These notes report only estimates from a machine-learned model of what the named methods would give, not calculations or measurements. Some random noise has been added.

Here the Eb for neutral defects (energy cost of separating the pair) for Au_Si-Au_Si in Si is given by ML-estimated HSE06 as 0.65 eV.
Turning to a dopant-vacancy complex of composition BeAs2V in diamond-cubic Ge (Fd-3m) (remark: all defects neutral), the ML-estimated HSE06 total cluster binding energy amounts to 3.9 eV.
System: the complex formed by a substitutional tellurium dopant and an aluminum interstitial in germanium (Ge); functional: ML-estimated HSE06; E_b (neutral pair from neutral constituents, positive means attraction): 1.1 eV.
The ML-estimated HSE06 prediction for the binding energy (positive if they attract) (between neutral defects) of a pair made of calcium at the silicon position and lanthanum at the germanium position (Ca_Si–La_Ge) in zinc-blende Si0.5Ge0.5 (chemically ordered alloy) is 2.25 eV.
Q: What is the ML-estimated HSE06 binding energy (positive if they attract) (between neutral defects) for the iron–indium complex (Fe_{i}–In_{Ge}) in Ge? A: 1.03 eV.
ML-estimated HSE06 puts the sequential binding energy (energy with which the preformed neutral cluster holds one further neutral interstitial) for a monovacancy with four Sn substituted in its first shell in Si with Au at an interstitial site attached at 2.49 eV.
The ML-estimated HSE06 result for the pair binding energy (> 0 is attractive) for neutral defects of Ga on a lattice site paired with an interstitial Al atom (Ga_Ge–Al_i) in Ge is about 1.30 eV.
Next is a vacant site bordered by one Sn and one Sb in substitutional positions in Si (remark: all defects neutral), where ML-estimated HSE06 puts the cumulative binding energy at 2.80 eV.
At the ML-estimated HSE06 level, the E_b (neutral pair from neutral constituents, energy released on pairing) for H on Si's site next to Zr on Si's site in diamond cubic Si (Fd-3m) is 2.8 eV.
ML-estimated HSE06 puts the binding energy of the complex (neutral pair from neutral constituents, > 0 is attractive) for a pair made of a substitutional Pd dopant and a substitutional Co dopant (Pd_Si–Co_Si) in diamond cubic Si at about 0.31 eV.
The ML-estimated HSE06 value of the binding energy of the added interstitial for the defect in diamond-cubic Ge made by adding Ni at an interstitial site to a cluster of two Be substituted next to a vacancy (remark: all defects neutral) is 2.4 eV.
ML-estimated HSE06 | the Ca_Ge–Be_Ge center in Ge | association energy (neutral defects, > 0 is attractive) | about 1.7 eV
Next is the Mo_Ge–Pt_i pair in diamond-cubic Ge, where ML-estimated HSE06 puts the binding energy of the complex (neutral pair from neutral constituents, > 0 is attractive) at about 2.1 eV.
The ML-estimated HSE06 number for the binding energy (positive if they attract) (between neutral defects) of interstitial Hf next to interstitial Zn in zinc-blende SiGe (F-43m, an ordered alloy) is 1.22 eV.
Our ML-estimated HSE06 estimate of the incremental binding energy (separate cluster and interstitial minus the combined complex, all neutral) for the Na interstitial held at a cluster of three B substituted next to a vacancy in diamond-cubic Ge is 3.0 eV.
[ML-estimated HSE06] The binding energy for neutral defects (energy released on pairing) for Pt on Ge's site next to interstitial Au in diamond-cubic Ge (Fd-3m) is about 1.07 eV.
Within the ML-estimated HSE06 approximation, the E_bind for neutral defects (positive = bound) for a complex of Si on a lattice site and a Pt interstitial in diamond-cubic Ge takes the value 0.17 eV.
